Surrogate-model predictions for known or invented materials

formula  space group  case  theory  remark  (0/-) level relative to the valence band maximum [eV]
SrIn₂Se₄  Fddd, orthorhombic  Se vacancy  ML-DD-RSH-CAM  further charges may be stable  2.87